These calculated values have been blurred a little, so none is exact.

Our approximate r2SCAN estimate of the [0 0 1] migration barrier for P migration by the interstitial mechanism in GeO2 (P3121, α-quartz, charge +5) is 2.1 eV.
This section concerns the tin-zinc pair (SnIn–ZnGa) in CuAu-type As₂GaIn (an ordered alloy), whose pairing energy (E_F at the VBM, energy released on pairing) in approximate HSE06 is about 0.60 eV.
When the β-Ga₀.₅Al₁.₅O₃/β-Ga₁.₇₅Al₀.₂₅O₃ heterojunction, coherently strained to (2̄01)-oriented β-Al₁.₂₅Ga₀.₇₅O₃ (remark: this method failed a lab check: barrier for holes) is treated with approximate dielectric-dependent hybrid with spin–orbit coupling, the ΔE_v (β-Al₁.₅Ga₀.₅O₃ relative to β-Al₀.₂₅Ga₁.₇₅O₃) is -0.23 eV.
Property: ΔE_c (Ge relative to Si₀.₁₅₆₂₅Ge₀.₇₈₁₂₅Sn₀.₀₆₂₅); system: the Si₀.₁₅₆₂₅Ge₀.₇₈₁₂₅Sn₀.₀₆₂₅/Ge heterojunction, coherently strained to (001)-oriented Ge; approximate HSE06 with spin–orbit coupling value: about -0.25 eV.
Our approximate HSE06 with spin–orbit coupling estimate of the ΔE_v (In₀.₂₅Al₀.₀₆₂₅Ga₀.₆₈₇₅As₀.₅P₀.₅ relative to AlAs₀.₉₃₇₅P₀.₀₆₂₅) for the In₀.₂₅Al₀.₀₆₂₅Ga₀.₆₈₇₅As₀.₅P₀.₅/AlP₀.₀₆₂₅As₀.₉₃₇₅ heterojunction, coherently strained to (001)-oriented GaAs is 0.4 eV.
When the magnesium-nitrogen pair (MgZr–NO) in monoclinic zirconium(IV) oxide is treated with approximate r2SCAN, the lowest energy found relative to the nearest-neighbour configuration for defects 4.05 Å apart in charge state -3 is -0.34 eV.
Note that the approximate HSE06 with spin–orbit coupling ΔE_v (CdS₀.₃₁₂₅Se₀.₆₈₇₅ relative to Al₀.₈₇₅Ga₀.₁₂₅Sb) for the CdSe₀.₆₈₇₅S₀.₃₁₂₅/Ga₀.₁₂₅Al₀.₈₇₅Sb heterojunction, coherently strained to (110)-oriented Al₀.₈₇₅Ga₀.₁₂₅Sb is -1.21 eV.
In the approximate HSE06 description of O on C's site next to Sn on C's site in C (Fd-3m), the pairing energy (neutral pair from neutral constituents, energy released on pairing) is 3.6 eV.
The approximate r2SCAN pairing energy ((Va_O-Va_Si)′ formed from Va_O× + Va_Si′, energy released on pairing) for an oxygen–silicon divacancy (VO–VSi) in alpha-quartz silicon(IV) oxide is about 5.1 eV.
[approximate r²SCAN+rVV10 with HSE06 band edges] The ΔE_c (MoSi₂N₄ relative to MgAl₂Se₄) for monolayer MoSi₂N₄ stacked on monolayer MgAl₂Se₄ is about -0.5 eV.
Here the pairing energy ((Al_Zr-Va_O)′ formed from Al_Zr′ + Va_O×, energy released on pairing) for the aluminum-vacancy pair (AlZr–VO) in hafnium zirconate (#7, an ordered alloy) is given by approximate HSE06 as about 0.50 eV.
With the approximate r2SCAN functional, the ΔE_seg (GaAs bulk → interface) for interstitial F at the AlAs/GaAs(001) interface (0.78×10¹⁴ per cm²) works out to about -0.80 eV.
Approximate HSE06 | the cadmium-selenium pair (CdIn–SeP) in zincblende indium monophosphide (#216) | pairing energy (neutral pair from neutral constituents, energy released on pairing) | about 1.4 eV
This section concerns the carbon-nitrogen pair (CO–NO) in hafnium zirconate (#7, an ordered alloy) (remark: a level of C_O–N_O may be missing), whose metastable trap level E_t − E_v (+/2+) in approximate HSE06 is 2.76 eV.
The approximate r2SCAN result for the highest TS energy among impurity hops of oxygen-vacancy-assisted migration of oxygen-site chlorine in rhombohedral lithium metatantalate (3+ charge state) (remark: The guest and the vacancy have formal charges of one sign, so they may repel, and be kept together only by the definition) is 0.42 eV.
With approximate r2SCAN, the trap level E_t − E_v (4+/6+) for C on O's site in hexagonal La2O3 (P-3m1) (remark: the host may rearrange around C_O(+6); C_O(+6) may not be converged; the host may rearrange around C_O(+4)) is about 1.27 eV.
Within approximate r2SCAN, the unrelaxed work of adhesion for a crystalline HfMoC₂ electrode on Al₂O₃, with 4.5 O/nm² at the interface (remark: a learned potential made the glass) comes to about 2.2 J/m^2.
